Machine-learning estimates, not calculations

Within ML-predicted hybrid DFT (HSE06), Mn on Al's site next to Mn on Al's site in wurtzite AlN in P63mc (remark: shallow levels aren't counted) is found to have a (0/-1) thermodynamic transition level above the valence band edge of 2.37 eV.
Y on Sn's site next to Zn on Sn's site in α-SnO in P4/nmm was studied in estimated hybrid DFT (HSE06) (remark: shallow levels aren't counted), where its (0/-1) thermodynamic transition level above the valence band edge equals 0.26 eV.